Machine-learning estimates, not calculations

ML-predicted r²SCAN+rVV10 gives fcc Ag (110)/tetragonal ZrAl3 (001) a work of separation W_sep of 2.37 J m-2. ML-predicted r²SCAN+rVV10 predicts that TiSi2 (001) [Fddd]/trigonal MgI2 (0001) (remark: this method failed a lab check: work of separation) has a work of separation W_sep of 0.34 J m-2. ML-predicted r²SCAN+rVV10 gives Sc(0001) on BaO(001) (rock salt structure) (remark: this method failed a lab check: a work of adhesion's change between two substrates) a work of separation W_sep of 1.33 J m-2. ML-predicted r²SCAN+rVV10 predicts that the TiSi (001) (FeB structure)–Pb (111) interface (remark: this method has passed no lab check, and failed one on pairs that react) has a work of separation W_sep of 1.41 J m-2. ML-predicted r²SCAN+rVV10 gives the HfSi2 (101) (C49 structure)–Ta (110) interface (remark: this method has passed no lab check, and failed one on pairs that react) a work of separation W_sep of 4.06 J m-2. ML-predicted r²SCAN+rVV10 predicts that L12 ThRh3 (111)/cubic NdB6 (111) has a work of separation W_sep of 3.83 J m-2. ML-predicted r²SCAN+rVV10 predicts that Fm-3m ThGe(100) on Pa-3 PdAs2(100) has a work of separation W_sep of 2.04 J m-2. ML-predicted r²SCAN+rVV10 gives hexagonal PtSb (10-10)/rhombohedral PtTe (0001) a work of separation W_sep of 0.54 J m-2. ML-predicted r²SCAN+rVV10 gives tetragonal Fe2B (101)/cubic CoSi2 (111) a work of separation W_sep of 3.86 J m-2. ML-predicted r²SCAN+rVV10 gives fcc Ag (100)/rhombohedral RbErS2 (10-14) (remark: this method failed a lab check: work of separation) a work of separation W_sep of 0.79 J m-2. ML-predicted r²SCAN+rVV10 gives monoclinic HgCdO2 (100)/tetragonal MnF2 (110) a work of separation W_sep of 0.75 J m-2. ML-predicted r²SCAN+rVV10 predicts that the ZnTiO3 (0001) (ilmenite structure)–In (101) interface (remark: this method failed a lab check: a work of adhesion's change between two substrates) has a work of separation W_sep of 0.75 J m-2. ML-predicted r²SCAN+rVV10 predicts that the Nb2C (0001) (anti-CdI2 structure)–Pd (001) interface (remark: this method has passed no lab check, and failed one on pairs that react) has a work of separation W_sep of 5.61 J m-2. ML-predicted r²SCAN+rVV10 gives fluorite CaF2 (111)/rhombohedral Sb2Te3 (0001) a work of separation W_sep of 0.23 J m-2. ML-predicted r²SCAN+rVV10 predicts that Pm-3m VIr3(111) on Fd-3m Si(100) (remark: this method failed a lab check: work of separation) has a work of separation W_sep of 3.63 J m-2. ML-predicted r²SCAN+rVV10 gives P63/mmc Pt2Si3(0001) on Pm-3m NdCd(110) a work of separation W_sep of 2.7 J m-2. ML-predicted r²SCAN+rVV10 predicts that B27-TiB (101)/β-SiB3 (110) (remark: this method failed a lab check: work of separation) has a work of separation W_sep of 4.62 J m-2. ML-predicted r²SCAN+rVV10 predicts that P-3m1 Co2AlSi2(11-20) on Pm-3n V3Ge(110) has a work of separation W_sep of 4.47 J m-2. ML-predicted r²SCAN+rVV10 gives Ni(001) on ThO2(111) (fluorite structure) (remark: this method failed a lab check: a work of adhesion's change between two substrates) a work of separation W_sep of 1.56 J m-2. ML-predicted r²SCAN+rVV10 gives Fm-3m Xe(111) on F-43m InP(111)B a work of separation W_sep of 0.13 J m-2. ML-predicted r²SCAN+rVV10 predicts that orthorhombic VB (010)/bcc Na (110) has a work of separation W_sep of 1.49 J m-2. ML-predicted r²SCAN+rVV10 predicts that C2/m AlNbO4(001) on Ima2 Sr2In2O5(100) has a work of separation W_sep of 1.51 J m-2. ML-predicted r²SCAN+rVV10 predicts that β-PbF2 (111)/orthorhombic Sr2PdO3 (001) has a work of separation W_sep of 0.7 J m-2. ML-predicted r²SCAN+rVV10 predicts that cubic Ir3Ge7 (100)/tetragonal FeNi (001) has a work of separation W_sep of 3.18 J m-2.